Properties predicted by machine learning (not first-principles results)

Fe0.59Ti0.19W0.06B0.16 metallic glass / ML-DFT-r2SCAN (remark: a learned potential made the glass) / per-atom formation energy: 0.00 eV/atom